Estimates for ideal, clean interfaces

According to ML-predicted r2SCAN+rVV10, CuCrO2(01-12) covered by Cs(100) (remark: this method failed a lab check: work of separation) has an ideal work of separation (W_sep) of 0.78 J/m2. According to ML-predicted r2SCAN+rVV10, BiS2(10-1) covered by cubic GeTe(100) has an ideal work of separation (W_sep) of 0.71 J/m2. At the ML-predicted r2SCAN+rVV10 level, KLaO2(10-14) covered by Ba3SnO(110) (remark: this method failed a lab check: work of separation) shows an ideal work of separation (W_sep) of 0.49 J/m2. According to ML-predicted r2SCAN+rVV10, TaMoN(001) covered by YSe(100) has an ideal work of separation (W_sep) of 1.08 J/m2. According to ML-predicted r2SCAN+rVV10, Hf2S(0001) covered by V2C(010) has an ideal work of separation (W_sep) of 4.66 J/m2. According to ML-predicted r2SCAN+rVV10, Cu(100) covered by V3Si(110) has an ideal work of separation (W_sep) of 3.85 J/m2. According to ML-predicted r2SCAN+rVV10, I-42m Cu2CdSiTe4(103) on P-4m2 InGaSb2(100) [zincblende (110)] has an ideal work of separation (W_sep) of 0.61 J/m2. At the ML-predicted r2SCAN+rVV10 level, LuS(100) covered by Pd3S(001) shows an ideal work of separation (W_sep) of 2.51 J/m2. According to ML-predicted r2SCAN+rVV10, LaPt2(110) covered by Rh(100) has an ideal work of separation (W_sep) of 4.03 J/m2. At the ML-predicted r2SCAN+rVV10 level, C2/m TaAs2(10-1) on P212121 Ag2SiO3(001) (remark: this method failed a lab check: work of separation) shows an ideal work of separation (W_sep) of 1.42 J/m2. At the ML-predicted r2SCAN+rVV10 level, Ta(100) covered by Ni2B(101) shows an ideal work of separation (W_sep) of 5.33 J/m2. According to ML-predicted r2SCAN+rVV10, CsH(100) covered by AlN(10-10) has an ideal work of separation (W_sep) of 0.79 J/m2. At the ML-predicted r2SCAN+rVV10 level, NaBr(110) covered by Ni(100) (remark: this method failed a lab check: work of separation) shows an ideal work of separation (W_sep) of 0.72 J/m2. At the ML-predicted r2SCAN+rVV10 level, BiPO4(0001) covered by ScVO4(100) shows an ideal work of separation (W_sep) of 0.86 J/m2. According to ML-predicted r2SCAN+rVV10, ThNi2(0001) covered by YbHg(110) has an ideal work of separation (W_sep) of 2.88 J/m2. According to ML-predicted r2SCAN+rVV10, Ta(110) on olivine-structured BeAl2O4(101) (remark: this method failed a lab check: a work of adhesion's change between two substrates) has a separation work of 2.17 J/m2. According to ML-predicted r2SCAN+rVV10, HfIr3(100) covered by Ir3Ge7(100) has an ideal work of separation (W_sep) of 4.33 J/m2. According to ML-predicted r2SCAN+rVV10, Sn(100) covered by Cu6Sn5(110) has an ideal work of separation (W_sep) of 1.37 J/m2. At the ML-predicted r2SCAN+rVV10 level, Os(10-10) covered by TbHg(110) shows an ideal work of separation (W_sep) of 3.69 J/m2. At the ML-predicted r2SCAN+rVV10 level, MgPd(111) covered by Sc5Si3(0001) shows an ideal work of separation (W_sep) of 3.64 J/m2. According to ML-predicted r2SCAN+rVV10, Cmc21 Ca3Ti2O7(100) on P-4m2 Ga2AsP(112) [zincblende (110)] has an ideal work of separation (W_sep) of 0.52 J/m2. According to ML-predicted r2SCAN+rVV10, ZnCO3(10-14) covered by Bi(01-12) (remark: this method failed a lab check: work of separation) has an ideal work of separation (W_sep) of 0.28 J/m2. According to ML-predicted r2SCAN+rVV10, Fm-3m Al(111) on Pm-3n V3Sn(100) has an ideal work of separation (W_sep) of 3.23 J/m2. At the ML-predicted r2SCAN+rVV10 level, Im-3m Na(110) on Pbam Pb3O4(110) (remark: this method failed a lab check: work of separation) shows an ideal work of separation (W_sep) of 1.21 J/m2.